hexagonal YbRu3B2 [#191] by ML-GGA-PBEsol -> E_f -0.4 eV/atom
Cs2Rb2RuO4 [C2/c] by ML-r²SCAN -> me* 18 m₀
orthorhombic Cs2RuSb2 [#20] by ML-r²SCAN+rVV10 (remark: without LO-TO splitting) -> highest Γ-point phonon frequency 244 cm^-1
monoclinic C15H13BrN2O3 [#4] by ML-r²SCAN+rVV10 -> hole effective mass mp* 9 m₀
SiTeS glass (atomic ratio Si:Te:S = 16:54:30) by ML-r²SCAN with HSE06's shift (remark: a learned potential made the glass; this method failed a lab check) -> predicted Tauc gap energy ET 0.7 eV
triclinic Ba3Al4O9 [#2], Zr atom occupying an Al lattice site (Zr_Al), growth conditions giving the lowest defect formation energy by ML-r²SCAN with HSE06 band edges (remark: further charges may be stable) -> midgap formation energy -0.4 eV
Pna21 MgGeN2(100) on Fm-3m HfO2(111) by ML-r²SCAN+rVV10 with HSE06 band edges -> valence-band edge of MgGeN2 above that of HfO2 1.2 eV
orthorhombic Ag4LiYO4 [#59] by ML-HSE06 -> predicted band gap Eg 1.9 eV
Ni2In/GaAs(001) stack by ML-r²SCAN -> specific interfacial energy 0.4 J/m²
triclinic Ba2Ca3Ti4O13 [#2] by ML-r²SCAN -> hole effective mass mp* 4 m₀
bilayer ScCu2Se4 by ML-r²SCAN+rVV10 (remark: this method failed a lab check) -> work of separation 0.37 J/m²
tetragonal O4NbW4 [#139] by ML-r²SCAN -> predicted band gap Eg 0.0 eV